Estimates for ideal, clean interfaces

NiS (10-11) (R3m) covered by Pd2Ge (10-10) (P-62m) by ML-r2SCAN+rVV10 → work of separation 1.87 J/m²
Ru7B3 (11-20) (P6_3mc) covered by Fe4N (110) (Pm-3m) by ML-r2SCAN+rVV10 → work of separation 5.23 J/m²
Na (110) on top of rutile-structured IrO2 (110) by ML-r2SCAN+rVV10 (remark: this method has passed no lab check, and failed one on pairs that react) → work of separation 2.2 J/m²
SrF2 (111) (Fm-3m) covered by ZrGe (001) (Pnma) by ML-r2SCAN+rVV10 (remark: this method failed a lab check: work of separation) → work of separation 0.87 J/m²
Pm-3m Ti3AlN(100) on Pm-3m VIr3(100) by ML-r2SCAN+rVV10 → work of separation 4.97 J/m²
ScPt3 (110) (Pm-3m) covered by V3B2 (201) (P4/mbm) by ML-r2SCAN+rVV10 → work of separation 5 J/m²
Cmc21 Bi2GeO5(100) on I-42m Cu2ZnGeSe4(001) by ML-r2SCAN+rVV10 → work of separation 0.61 J/m²
NaInSe2 (11-20) (R-3m) covered by TaSi2 (10-10) (P6_422) by ML-r2SCAN+rVV10 (remark: this method failed a lab check: work of separation) → work of separation 1.61 J/m²
P63mc AlN(11-20) on C2/c BiO2(100) by ML-r2SCAN+rVV10 → work of separation 1.74 J/m²
Ag (111) (Fm-3m) covered by HoMg (100) (Pm-3m) by ML-r2SCAN+rVV10 → work of separation 2.22 J/m²
Mg2PN3 (100) (Cmc2_1) covered by Ti2O3 (11-20) (R-3c) by ML-r2SCAN+rVV10 (remark: this method failed a lab check: work of separation) → work of separation 1.2 J/m²
Fm-3m NbC(100) on I-42d AgInTe2(110) by ML-r2SCAN+rVV10 (remark: this method failed a lab check: work of separation) → work of separation 0.78 J/m²
La(111) on MoO2(−101) (tugarinovite structure) by ML-r2SCAN+rVV10 (remark: this method has passed no lab check, and failed one on pairs that react) → work of separation 3.22 J/m²
Ce (111) on top of rock salt-structured NbC (001) by ML-r2SCAN+rVV10 (remark: this method has passed no lab check, and failed one on pairs that react) → work of separation 2.5 J/m²
TbMg (111) (Pm-3m) covered by NbAs2 (001) (C2/m) by ML-r2SCAN+rVV10 → work of separation 3.33 J/m²
Al (001) on top of CuAl2-structured Mo2B (101) by ML-r2SCAN+rVV10 (remark: this method has passed no lab check, and failed one on pairs that react) → work of separation 4.1 J/m²
ZnSe (110) (F-43m) covered by Ir (100) (Fm-3m) by ML-r2SCAN+rVV10 (remark: this method failed a lab check: work of separation) → work of separation 2.48 J/m²
Bi4Se3 (0001) (R-3m) covered by VB (001) (Cmcm) by ML-r2SCAN+rVV10 → work of separation 1.77 J/m²
AlPO4 (10-10) (P3_121) covered by MgPdF6 (01-12) (R-3) by ML-r2SCAN+rVV10 → work of separation 1 J/m²
MgS (100) (Fm-3m) covered by Nb5Si3 (100) (I4/mcm) by ML-r2SCAN+rVV10 (remark: this method failed a lab check: work of separation) → work of separation 1.59 J/m²
Cu (001) on top of W-ended tungsten carbide-structured WC (0001) by ML-r2SCAN+rVV10 (remark: this method has passed no lab check, and failed one on pairs that react) → work of separation 4.48 J/m²
P213 CoSi(100) on Fm-3m Ag(111) by ML-r2SCAN+rVV10 → work of separation 2.24 J/m²
KO (111) (Cmce) covered by Dy (0001) (P6_3/mmc) by ML-r2SCAN+rVV10 (remark: this method failed a lab check: work of separation) → work of separation 1.16 J/m²
PtSi (100) (Pnma) covered by MoGe2 (001) (Pnma) by ML-r2SCAN+rVV10 → work of separation 3.17 J/m²
Ba2NF (0001) (R-3m) covered by CaMg2Bi2 (0001) (P-3m1) by ML-r2SCAN+rVV10 → work of separation 0.91 J/m²
Ti2N (210) (P4_2/mnm) covered by NbN (100) (Fm-3m) by ML-r2SCAN+rVV10 → work of separation 3.39 J/m²
Pm-3m LaSn3(110) on Cmmm Ta5B6(010) by ML-r2SCAN+rVV10 → work of separation 2.5 J/m²
Fm-3m Cu(111) on Fmmm Cs2P3(111) by ML-r2SCAN+rVV10 (remark: this method failed a lab check: work of separation) → work of separation 0.72 J/m²
C2/m Nb2Se(001) on P4/mbm RbAlF4(001) by ML-r2SCAN+rVV10 (remark: this method failed a lab check: work of separation) → work of separation 0.16 J/m²
CuNbO3 (110) (C2/m) covered by PbTe (100) (Fm-3m) by ML-r2SCAN+rVV10 → work of separation 0.62 J/m²
Ta (110) (Im-3m) covered by NbTe4 (100) (P4/mcc) by ML-r2SCAN+rVV10 → work of separation 2.18 J/m²
Tl (10-10) (P6_3/mmc) covered by InTe (100) (Fm-3m) by ML-r2SCAN+rVV10 → work of separation 0.7 J/m²